Calculated results with some random noise added

approximate hybrid DFT (HSE06) run on 4H-silicon carbide, defect pair of a vanadium substitutional on silicon and a carbon vacancy finished: binding energy (positive if they attract) (vanadium_Si(-1) + v_C(0) → vanadium_Si–v_C(-1)) = 2.54 eV
approximate HSE06 run on β-Si3N4, extra O atom between lattice sites paired with a vacant Si site at nearest-neighbour distance (remark: v_Si–O_i can rearrange into a lower defect; v_Si can rearrange into a lower defect) finished: energy released by the reaction v_Si(-2) + O_i(-1) → v_Si–O_i(-3) = 0.89 eV
approximate HSE06 run on wurtzite GaN, C on N's site next to P on N's site finished: association energy for C_N(0) + P_N(+1) → C_N–P_N(+1) = 0.88 eV
approximate HSE06 run on monoclinic ZrO2, interstitial F next to interstitial H (remark: F_i–H_i can rearrange into a lower defect; F_i can rearrange into a lower defect) finished: defect-pair binding energy for F_i(-1) + H_i(+1) → F_i–H_i(0) = 0.69 eV
approximate HSE06 run on orthorhombic Si2N2O, Al on Si's site next to a vacancy of N (remark: Al_Si–v_N can rearrange into a lower defect; v_N can rearrange into a lower defect) finished: charge-conserving binding energy for Al_Si(-1) + v_N(-1) → Al_Si–v_N(-2) = -0.75 eV
approximate HSE06 run on zinc-blende CdTe, vacancy of Cd next to interstitial H finished: energy lowering upon pairing, v_Cd(0) + H_i(+1) → v_Cd–H_i(+1) = 0.85 eV
approximate HSE06 run on zinc-blende SiGe (F-43m), As at a site normally held by Si paired with Ga at a site normally held by Si at nearest-neighbour distance, an ordered alloy (remark: As_Si–Ga_Si(0) can rearrange into a lower defect) finished: energy lowering upon pairing, As_Si(+1) + Ga_Si(-1) → As_Si–Ga_Si(0) = 0.17 eV
approximate HSE06 run on hafnon (HfSiO4), N substituting for O next to N in place of one O atom finished: fixed-charge binding energy (q = +1) = 2.36 eV